- Y$_{3}$Rh$_{3}$Al (space group Cmcm), (021) surface: ML-r2SCAN E$_{surf}$ 1.40 J/m2
- Hg$_{2}$CdS$_{3}$ (space group Cc), (130) surface: ML-r2SCAN E$_{surf}$ 0.32 J/m2
- Sr4Cd2Bi2PdO5 (space group R-3m), (10-17) surface: ML-r2SCAN E$_{surf}$ 0.61 J/m2
- Ca$_{4}$AgBeGeSb (space group P4/mmm), (312) surface: ML-r2SCAN E$_{surf}$ 0.74 J/m2
- LiPtBi (space group P6$_{3}$/mmc), (10$\bar{1}$0) surface: ML-r2SCAN+rVV10 E$_{surf}$ 0.69 J/m2
- ZrRuB$_{4}$ (space group Pbam), (010) surface: ML-r2SCAN E$_{surf}$ 2.90 J/m2
- BaMgSe$_{2}$ (space group Cmcm), (001) surface: ML-r2SCAN+rVV10 E$_{surf}$ 0.60 J/m2
- BaSrCaH$_{2}$S$_{2}$ (space group I4mm), (112) surface: ML-r2SCAN E$_{surf}$ 0.54 J/m2